Formula; Space group; System; Functional; IP [eV]
FrMg2Br5; I4/mcm; (213) surface, from the bulk band edges; ML-DFT-HSE06; 7.34
(113) C6H7K2NO9S surface; P-1; from the bulk band edges; ML-r2SCAN+rVV10; 5.91
Na3Tl2Br9; P63/mmc; (10-11) surface, from the bulk band edges; ML-DFT-HSE06; 7.44
SrCO3 (strontium carbonate); Pnma; (210) facet, from the bulk band edges; ML-DFT-HSE06; 6.84
(001) CaGa6Se10 surface; C2; from the bulk band edges; ML-DFT-HSE06; 5.81
(10-1) CoMnNaRbSe3 surface; C2; from the bulk band edges; ML-DFT-r2SCAN; 4.30
(0001) AgO2Rh surface; R-3m; from the bulk band edges; ML-DFT-HSE06; 5.36
(0001) AgSTeY surface; R-3m; from the bulk band edges; ML-r2SCAN+rVV10; 5.29
(101) In2La2O7Sr surface; P4_2/mnm; from the bulk band edges; ML-DFT-r2SCAN; 4.71
(001) O6TeWZn surface; P2_12_12; from the bulk band edges; ML-r2SCAN+rVV10; 8.17
TaOF3 (tantalum oxytrifluoride); P-1; (001) facet, from the bulk band edges; ML-r2SCAN+rVV10; 10.17
PbSe2 (lead diselenide); C2/m; (100) facet, from the bulk band edges; ML-DFT-HSE06; 5.32
RhIr(BO3)2; R-3; (10-17) surface, from the bulk band edges; ML-DFT-r2SCAN; 6.06
(10-1) Ca4NiS10Sn2 surface; C2; from the bulk band edges; ML-DFT-HSE06; 6.08
(110) CdN2Si surface; Pna2_1; from the bulk band edges; ML-DFT-HSE06; 5.59
(11-1) PtS4Sb2 surface; C2/m; from the bulk band edges; ML-DFT-r2SCAN; 5.07
SnClF (tin(II) chloride fluoride); Pnma; (101) facet, from the bulk band edges; ML-DFT-r2SCAN; 6.41
(110) Cl2O3Sr2Ti surface; I4/m; from the bulk band edges; ML-DFT-HSE06; 7.61
(103) Cs2Ni(SO4)2·2H2O surface; P-1; from the bulk band edges; ML-DFT-HSE06; 7.53
(100) Hf3O7Pb surface; P2_1/m; from the bulk band edges; ML-DFT-HSE06; 5.95
(10-11) AcAlGaH surface; P3m1; from the bulk band edges; ML-DFT-HSE06; 4.04
(001) CrGaO3 surface; Pm; from the bulk band edges; ML-r2SCAN+U; 6.70
BaMg2As2; P-3m1; (0001) surface, from the bulk band edges; ML-DFT-HSE06; 4.12
(2-10) LuMoO4 surface; P-1; from the bulk band edges; ML-DFT-HSE06; 6.16